{"compound": "amorphous Zr50Zn36B14 oxide", "method": "ML-r2SCAN+rVV10", "remark": "a learned potential made the glass", "density ρ [g/cm3]": 5.17}
{"compound": "amorphous As50Zn34Si16 oxide", "method": "ML-r2SCAN+rVV10", "remark": "a learned potential made the glass", "density ρ [g/cm3]": 4.21}
{"compound": "amorphous Co64Si32Y4 oxide", "method": "ML-r2SCAN+rVV10", "remark": "a learned potential made the glass", "density ρ [g/cm3]": 4.13}
{"compound": "melt-quenched amorphous Se₆₄Ga₁₄Sn₁₄Ge₈", "method": "ML-r2SCAN+rVV10", "remark": "a learned potential made the glass", "density ρ [g/cm3]": 4.82}
{"compound": "melt-quenched amorphous Ga₂O₃-ZnO-SnO₂-Al₂O₃ (molar ratio 28.3:37.2:24.8:9.7)", "method": "ML-r2SCAN+rVV10", "remark": "a learned potential made the glass", "density ρ [g/cm3]": 5.36}
{"compound": "melt-quenched amorphous Te₄₇Ga₂₆In₁₇Ge₁₀", "method": "ML-r2SCAN+rVV10", "remark": "a learned potential made the glass", "density ρ [g/cm3]": 5.62}
{"compound": "melt-quenched amorphous Zr₀.₇₂Y₀.₁₄Al₀.₀₇Si₀.₀₇O₀.₈₅N₀.₇", "method": "ML-r2SCAN+rVV10", "remark": "a learned potential made the glass", "density ρ [g/cm3]": 5.24}
{"compound": "melt-quenched amorphous ZnO-WO₃-In₂O₃ (molar ratio 56.5:38.7:4.7)", "method": "ML-r2SCAN+rVV10", "remark": "a learned potential made the glass", "density ρ [g/cm3]": 6.09}